Within ML-r2SCAN meta-GGA, one tin and one tantalum atom with their lattice sites swapped in intermetallic HfTa<sub>6</sub>Sn<sub>6</sub> (P6/mmm) (charge: 0) is found to have a defect formation energy E<sub>form</sub> of a closely spaced antisite pair of 2.50 eV.
Within ML-r2SCAN meta-GGA, one silicon and one niobium atom with their lattice sites swapped in niobium silicide (Nb<sub>7</sub>Si<sub>6</sub>) (R-3m) (charge: 0) is found to have a defect formation energy E<sub>form</sub> of a closely spaced antisite pair of 2.96 eV.